# Learned estimates of DFT results for real and hypothetical materials (not first-principles results)

With ML-r2SCAN+rVV10, we obtain for RbLiTe<sub>2</sub> (space group P4/mbm) an effective hole mass of 0.70 m0.

Calculations on C<sub>26</sub>H<sub>32</sub>F<sub>2</sub>S<sub>2</sub> (space group P-1) with ML-r2SCAN+rVV10 yield a m<sub>e</sub>* of 4.5 m0.

Calculations on a (10-14)-oriented surface of Ir<sub>8</sub>Ti<sub>9</sub>RhB<sub>36</sub> (space group R-3m) with ML-GGA-PBEsol yield a surface formation energy of 2.70 J/m^2.

With ML-HSE06, we obtain for a (100)-oriented surface of Si<sub>3</sub>O<sub>4</sub> (space group Pbam) (from the bulk band edges) an ionisation energy of 6.50 eV.

With ML-r2SCAN+rVV10 with HSE06 band edges, we obtain for the FeNi<sub>3</sub>(111) [Pm-3m]/BPO<sub>4</sub>(100) [I-4] contact (remark: this method failed a lab check) a Φ<sub>Bn</sub> of 2.95 eV.

Calculations on HfSi on amorphous SiO2 with ML-r²SCAN (remark: a learned potential made the glass) yield a rigid work of separation of 1.39 J/m^2.

Calculations on NaCaLaBr<sub>6</sub> (space group P3) with ML-HSE06 yield an estimated band gap of 5.29 eV.

Calculations on the (102) surface of Cr2WO6 (space group P42/mnm) with ML-r²SCAN yield an ionisation energy of 6.07 eV.